Surrogate-model predictions

P21/c MoO2(010) covered by P63/mmc V2AlC(0001) by estimated r2SCAN+rVV10 → W_sep 4.6 J m⁻²
C2/m Y2Si2O7(110) covered by Pm-3m TiRe(100) by estimated r2SCAN+rVV10 (remark: this method failed a lab check: work of separation) → W_sep 1.5 J m⁻²
I41md NbP(001) on Pnnm PtGe2(010) by estimated r2SCAN+rVV10 → W_sep 3.3 J m⁻²
P4/mmm FePt(100) covered by Pm-3m Ba3SnO(100) by estimated r2SCAN+rVV10 → W_sep 2.2 J m⁻²